Learned estimates of DFT results for materials that may not exist (not first-principles results):

| compound | symmetry | case | method | remark | result |
|---|---|---|---|---|---|
| CrSrO₄ | Ibam | - | ML-HSE06 | - | estimated Eg 3.91 eV |
| MgNaRbO₂ | C2/c | diffusion of interstitial Na, ion charge: -1, path: the easiest | ML-HSE06 on a learned potential's paths | - | migration energy barrier 0.19 eV |
| Rh contact on ZnSe(110) | - | - | ML-r2SCAN | - | interface energy 1.23 J/m2 |
| Ra₆Si₃Se₈S₄ | C2 | S-site As, in the growth that favours it most | ML-r²SCAN with HSE06 band edges | further charges may be stable | E_form (EF at midgap) 0.83 eV |
| Ag2S2O5 | Cm | - | ML-r²SCAN+rVV10 | - | enthalpy of formation -0.89 eV/atom |
| CdZn₄Mg₃Ca₂Te₁₀ | Cmcm | (110) facet | an ML model of the study of adsorption in HSE06 (starting from r²SCAN's structures) | - | ΔE_ads(NH₃) at the HSE06 level -1.04 eV |
| Zn₄Al₃Ca₂Sr₅S₂ | P6̄2m | - | ML-r2SCAN | - | bare plasma frequency ωpl 2.57 eV |
| Nb₃TaLi₄O₁₂ | R3 | Ta-site Ti, in the growth that favours it most | ML-r²SCAN with HSE06 band edges | further charges may be stable | E_form (EF at midgap) 0.43 eV |